Surrogate-model predictions for possibly hypothetical materials (not first-principles results).

compound & symmetry & method & hole polaron binding [meV] \\
\hline
orthorhombic ordered Hg0.25Mg0.75Te & Pmn21 & ML-r²SCAN+rVV10 and r²SCAN & 32 \\